{"formula": "YPd3 on a silicon(111) substrate", "xc": "ML-r²SCAN with HSE06 band edges", "remark": "this method failed a lab check", "electron barrier [eV]": 0.58}
{"formula": "Ta5B6 on a 3C-SiC(110) substrate", "xc": "ML-r²SCAN with HSE06 band edges", "remark": "this method failed a lab check", "electron barrier [eV]": 0.66}
{"formula": "ruthenium on a H-terminated diamond(110) substrate", "xc": "ML-r²SCAN with HSE06 band edges", "remark": "this method failed a lab check", "electron barrier [eV]": 4.91}
{"formula": "ZrOs2 on an aluminum nitride (0001) substrate", "xc": "ML-r²SCAN with HSE06 band edges", "remark": "this method failed a lab check", "electron barrier [eV]": 2.89}
{"formula": "PdBi2 on a 4H-SiC(0001) substrate", "xc": "ML-r²SCAN with HSE06 band edges", "remark": "this method failed a lab check", "electron barrier [eV]": 1.44}
{"formula": "ZrCr2 on a germanium(100) substrate", "xc": "ML-r²SCAN with HSE06 band edges", "remark": "this method failed a lab check", "electron barrier [eV]": 0.45}
{"formula": "PdIn on Si(111)", "xc": "ML-r²SCAN with HSE06 band edges", "remark": "this method failed a lab check", "electron barrier [eV]": 0.67}
{"formula": "YZn3 on a gallium nitride (0001) substrate", "xc": "ML-r²SCAN with HSE06 band edges", "remark": "this method failed a lab check", "electron barrier [eV]": 0.93}